{"compound": "amorphous Hf52Zr35Te13 oxide", "method": "ML-r²SCAN with HSE06's shift", "remark": "a learned potential made the glass; this method failed a lab check", "estimated Tauc gap [eV]": 4.46}
{"compound": "amorphous B53Si47 oxynitride with 31% N", "method": "ML-r²SCAN with HSE06's shift", "remark": "a learned potential made the glass; this method failed a lab check", "estimated Tauc gap [eV]": 5.37}
{"compound": "glassy Ge0.04Sb0.13Te0.83", "method": "ML-r²SCAN with HSE06's shift", "remark": "a learned potential made the glass; this method failed a lab check", "estimated Tauc gap [eV]": 0.49}
{"compound": "amorphous B40In28Al20P12 oxide", "method": "ML-r²SCAN with HSE06's shift", "remark": "a learned potential made the glass; this method failed a lab check", "estimated Tauc gap [eV]": 4.45}
{"compound": "amorphous Al60Hf25Zr15 oxide", "method": "ML-r²SCAN with HSE06's shift", "remark": "a learned potential made the glass; this method failed a lab check", "estimated Tauc gap [eV]": 5.59}
{"compound": "glassy Hf0.86Ba0.14O1.86", "method": "ML-r²SCAN with HSE06's shift", "remark": "a learned potential made the glass; this method failed a lab check", "estimated Tauc gap [eV]": 5.51}
{"compound": "glassy Hf0.71Mg0.13Ti0.1W0.06O1.93", "method": "ML-r²SCAN with HSE06's shift", "remark": "a learned potential made the glass; this method failed a lab check", "estimated Tauc gap [eV]": 4.25}
{"compound": "glassy Hf0.86Sr0.07Lu0.07O1.895", "method": "ML-r²SCAN with HSE06's shift", "remark": "a learned potential made the glass; this method failed a lab check", "estimated Tauc gap [eV]": 5.51}
{"compound": "glassy In0.66Ge0.09Se0.25", "method": "ML-r²SCAN with HSE06's shift", "remark": "a learned potential made the glass; this method failed a lab check", "estimated Tauc gap [eV]": 0.38}
{"compound": "amorphous Al75Ga13Ni12 oxide", "method": "ML-r²SCAN with HSE06's shift", "remark": "a learned potential made the glass; this method failed a lab check", "estimated Tauc gap [eV]": 4.69}
{"compound": "amorphous Al52P38Si10 oxide", "method": "ML-r²SCAN with HSE06's shift", "remark": "a learned potential made the glass; this method failed a lab check", "estimated Tauc gap [eV]": 6.92}
{"compound": "amorphous Ta75Ba17Ge8 oxide", "method": "ML-r²SCAN with HSE06's shift", "remark": "a learned potential made the glass; this method failed a lab check", "estimated Tauc gap [eV]": 4.78}
{"compound": "glassy Zr0.62Sr0.29Zn0.09O1.62", "method": "ML-r²SCAN with HSE06's shift", "remark": "a learned potential made the glass; this method failed a lab check", "estimated Tauc gap [eV]": 5.20}
{"compound": "amorphous Si11Sb16Te43Se30", "method": "ML-r²SCAN with HSE06's shift", "remark": "a learned potential made the glass; this method failed a lab check", "estimated Tauc gap [eV]": 0.95}
{"compound": "glassy Sn0.24Ge0.25Si0.12Se0.39", "method": "ML-r²SCAN with HSE06's shift", "remark": "a learned potential made the glass; this method failed a lab check", "estimated Tauc gap [eV]": 0.64}
{"compound": "glassy B0.85Ge0.08Si0.07O1.575", "method": "ML-r²SCAN with HSE06's shift", "remark": "a learned potential made the glass; this method failed a lab check", "estimated Tauc gap [eV]": 6.95}